Surrogate-model predictions

Q: What does ML-r²SCAN+rVV10 give for the P-4m2 CdZnTe2(112) [zincblende (110)]/I-42d AgGaSe2(101) interface?
A: The work of separation W_sep is 0.51 J/m^2.

Task: estimate the ML-r²SCAN+rVV10 result for the Cd(0001)/Sc-terminated ScB2(0001) interface (remark: this method has passed no lab check, and failed one on pairs that react).
Answer: work of separation W_sep 2.15 J/m^2

Q: What does ML-r²SCAN+rVV10 give for the Pmc21 AlInN2(010) [wurtzite (10-10)]/Fmmm Rb2P3(111) interface?
A: The work of separation W_sep is 0.74 J/m^2.

Q: What does ML-r²SCAN+rVV10 give for the I4/mcm Co2B(101)/P4/mbm Hf3Si2(111) interface?
A: The work of separation W_sep is 4.44 J/m^2.

Task: estimate the ML-r²SCAN+rVV10 result for the Im-3m Na(110)/P41212 SiO2(100) interface (remark: this method failed a lab check: work of separation).
Answer: work of separation W_sep 2.66 J/m^2

Q: What does ML-r²SCAN+rVV10 give for P63/mmc Hf2S(0001) on I-42d CdSnAs2(100) (remark: this method failed a lab check: work of separation)?
A: The work of separation W_sep is 2.5 J/m^2.

Q: What does ML-r²SCAN+rVV10 give for the Fm-3m CaF2(110)/P4/nmm LaCuOS(001) interface?
A: The work of separation W_sep is 0.64 J/m^2.

Q: What does ML-r²SCAN+rVV10 give for the Pb(111)/NbB(111) interface (remark: this method has passed no lab check, and failed one on pairs that react)?
A: The work of separation W_sep is 1.9 J/m^2.

Task: estimate the ML-r²SCAN+rVV10 result for C2/m NbAs2(20-1) on Fm-3m Co2MnSi(111).
Answer: work of separation W_sep 3.14 J/m^2

Task: estimate the ML-r²SCAN+rVV10 result for the I41md TaAs(001)/P4/mbm YB4(001) interface.
Answer: work of separation W_sep 3.29 J/m^2

Q: What does ML-r²SCAN+rVV10 give for the P63/mmc Hf2S(10-12)/R-3m RbDyO2(10-11) interface (remark: this method failed a lab check: work of separation)?
A: The work of separation W_sep is 1.7 J/m^2.

Task: estimate the ML-r²SCAN+rVV10 result for the Cmc21 Gd3GaO6(110)/P-3m1 CaCd2Sb2(10-11) interface.
Answer: work of separation W_sep 0.69 J/m^2

Q: What does ML-r²SCAN+rVV10 give for the P63/mmc MoSe2(0001)/P42/ncm AuBr(001) interface?
A: The work of separation W_sep is 0.23 J/m^2.

Task: estimate the ML-r²SCAN+rVV10 result for the Pm-3m LuPd(100)/Cmcm NiB(010) interface.
Answer: work of separation W_sep 3.75 J/m^2

Q: What does ML-r²SCAN+rVV10 give for the Cmcm Hf3AlN(021)/Cmc21 MoP2(010) interface?
A: The work of separation W_sep is 3.83 J/m^2.

Q: What does ML-r²SCAN+rVV10 give for the Pm-3m TbZn(111)/P-3m1 BaMg2Sb2(0001) interface (remark: this method failed a lab check: work of separation)?
A: The work of separation W_sep is 1.71 J/m^2.

Task: estimate the ML-r²SCAN+rVV10 result for the Pm-3m Ni3Si(100)/P4/nmm BiOF(001) interface (remark: this method failed a lab check: work of separation).
Answer: work of separation W_sep 1.06 J/m^2

Task: estimate the ML-r²SCAN+rVV10 result for P63/mmc Zr(10-10) on P63/mmc Nb2GaC(10-10).
Answer: work of separation W_sep 3.12 J/m^2

Q: What does ML-r²SCAN+rVV10 give for the P-4m2 InGaSb2(001) [zincblende (100)]/Pnnm RuAs2(101) interface?
A: The work of separation W_sep is 1.64 J/m^2.

Q: What does ML-r²SCAN+rVV10 give for the Pnma NiSi(011)/Pnma Nb2C(100) interface?
A: The work of separation W_sep is 4.67 J/m^2.

Task: estimate the ML-r²SCAN+rVV10 result for the P6222 NbSi2(10-11)/I4122 CdAs2(100) interface (remark: this method failed a lab check: work of separation).
Answer: work of separation W_sep 1.72 J/m^2

Task: estimate the ML-r²SCAN+rVV10 result for the Pbcn FeAl3Si2(110)/P63/mmc Co(10-10) interface.
Answer: work of separation W_sep 3.7 J/m^2

Task: estimate the ML-r²SCAN+rVV10 result for Cmcm YGe(001) on Fd-3m LaRu2(100).
Answer: work of separation W_sep 2.44 J/m^2

Q: What does ML-r²SCAN+rVV10 give for P-3m1 PtTe2(0001) on Fm-3m Li3Sb(111) (remark: this method failed a lab check: work of separation)?
A: The work of separation W_sep is 0.61 J/m^2.